## HgCu26O27 in F-43m, (100) surface
ML-DFT (r2SCAN) results
ionization energy: 5.38 eV

## amorphous 56.6TiO2-19.1Ta2O5-12.5Bi2O3-11.8ZrO2 (mol%)
ML-r2SCAN+rVV10 results
remark: a learned potential made the glass
Young's modulus: 96 GPa